- amorphous LaSiYTiOxNy (La:Si:Y:Ti = 35:31:23:11, O:N = 69:31): ML-r²SCAN (remark: a learned potential made the glass) energy of formation (E_form) -2.8 eV/atom
- rhombohedral Bi₂Tl₂K₂Se₅S₄ (space group R-3m): ML-r²SCAN estimated VBM–CBM gap 0.6 eV
- orthorhombic ZrLu₂N₂ (space group Immm): ML-r²SCAN bulk resistivity at room temperature 26 μΩ cm
- monoclinic ThS₂O₇ (space group P2₁/c): ML-r²SCAN CBM effective mass 14 m0
- β-In0.25Ga1.75O3/β-Al0.5In0.5GaO3 on β-Al0.5Ga1.5O3(001): an ML model of a dielectric-dependent hybrid + SOC (remark: this method failed a lab check) valence band lineup (first layer measured from the second layer) -0.2 eV
- Mo(110)/GaN(11−20) (wurtzite type) interface: ML-r2SCAN+rVV10 with HSE06 band edges electron Schottky barrier 1.0 eV
- layered hexagonal MgMoN₂(10-12) grown on tetragonal Cu₂CdGeSe₄(001): ML-r2SCAN+rVV10 with HSE06 band edges valence band lineup (film measured from the substrate) 0.5 eV
- BiSc₀.₅In₀.₅O₃/K₀.₅Ag₀.₅Ta₀.₅Sb₀.₅O₃ (substrate: LSAT(001)): an ML model of a dielectric-dependent hybrid + SOC (remark: this method failed a lab check) conduction band lineup (second layer measured from the first layer) 0.2 eV
- orthorhombic PdPt₃Mg₂Ca₃ (space group Amm2): ML-r²SCAN E_f -0.9 eV/atom
- tetragonal PtNi₂Ge (space group P4/mmm): ML-HSE estimated VBM–CBM gap 0.0 eV
- tetragonal Sn₂Mg₄N (space group I4₁/amd), (112) face: ML-r²SCAN surface energy σ 0.8 J m⁻²
- triclinic Al₅Sc₃Te₁₂ (space group P-1), (110) face: ML-r²SCAN IP 5.5 eV
- monoclinic Nb₃Ta₂Rb₅O₁₀F₁₀ (space group Cm): ML-r²SCAN (remark: without LO-TO splitting) maximum zone-center phonon frequency (no LO-TO splitting) 959 1/cm
- Sc4Rh2PdSn (space group R-3m): ML-r²SCAN ħω_p 4.0 eV
- amorphous Si87Zr13 oxynitride with 37% N: ML-r²SCAN (remark: a learned potential made the glass) static k value 7.1
- orthorhombic Sr₅Sb₄ (space group Cmce), missing Sb atom, growth conditions most conducive to defect formation: ML-r2SCAN+rVV10 with HSE06 band edges (remark: further charges may be stable) formation energy with the Fermi level at midgap 0.8 eV